Estimates, from a fitted model

Columns: ML-estimated bandgap [eV]; ML-estimated static dielectric constant ε_s; ML-estimated Debye temperature [K]
Na4Hg(SiSe3)2 is 2.44 10 180
Cs1.06Rb0.94VAgSe4 is 1.39 8 140
TlTaTe3 is 0.06 36 130
K3Nd0.01La0.99V2O8 is 3.73 11 320
NaSnAsS5 is 2.18 13 220
SeCl2O is 4.24 5.5 150
Ca3PdSe7 is 1.14 15 230
In1.8Ga0.2HgSe4 is 1.44 13 170
KRbAs2S4 is 2.33 11 180
Cu3Ag3Al3Mo8O33 is 2.13 11 370
NaYGeS4 is 3.08 11 270
Sn3As0.75P1.25MoO10 is 2.43 17 270
Bi0.5Sb0.5SeBr is 1.63 49 140
Ba2CaSeO6 is 3.79 14 450
Te2O9 is 3.00 8 300
Sm(InS2)3 is 1.11 22 270
Ag3NbS3O13 is 2.98 12 260
Sc0.8La0.2I3O9 [P63] is 4.39 12 260
K3Sn7Al3Se20 is 2.00 12 170
orthorhombic CuAg2GeO4 [Pna2_1, orthorhombic] is 1.79 9 230
Ba0.9Sr0.1La4Ti4O15 is 3.85 73 470
K2Cd3SiP4 is 1.81 14 270
GaN0.97Sb0.03 is 2.61 10 610
Ba3WN4 is 2.20 17 230
Ca3MnZn0.9Co0.1O6 [R-3c] is 2.39 14 520
PPdS0.8Ge0.2 is 1.17 15 300
Ba0.75Hg0.25In4As4Se is 0.59 18 210
TaAg3O4 is 2.02 14 190
CsGdTe4 is 0.97 14 160
Al0.76SbIn0.24 is 1.46 13 270
CeHoSe3 is 1.11 20 230
Rb2Tl2Te11In6 is 1.23 16 140